Estimates, from a fitted model

# ML-estimated band gap energy [electronvolts]; ML-estimated highest optical mode frequency [THz]; ML-estimated hardness [gigapascals]; ML-estimated shear modulus G [GPa]
Se6Si2Zr: 1.51 15.6 1.8 12.9
KPS2O7: 6.05 37.0 2.5 12.6
I4/mmm PbYO2Br: 3.50 16.7 2.2 25.0
Na1.92K0.08AgSbS3: 2.16 10.2 1.1 11.3
Gd4GaAsS9: 2.42 12.1 3.5 30.8
Cu3H2Si4O12: 3.51 60.7 8 37.7
Mg0.7Mn0.3GeN2: 3.15 25.0 12 79
KInO2: 3.81 14.5 3.6 53
NaRu(SO4)2: 2.19 37.3 5.6 26.9
Cs2Sn0.8Ti0.2Br6: 2.18 7.19 0.75 5.7
Co(CN)2: 3.38 70.1 3.7 20.3
orthorhombic RbY(IrS3)2 (Pnma, No. 62): 1.32 12.0 4.8 31.7
CsPbI0.9Br2.1: 2.20 3.92 0.43 7.3
Rb3Co2VO6: 2.05 24.9 3.4 19.6
Tl3Ga3Ge7S20: 2.73 13.9 2.1 15.6
Fe0.9Mn0.1S: 0.79 11.8 2.5 33.0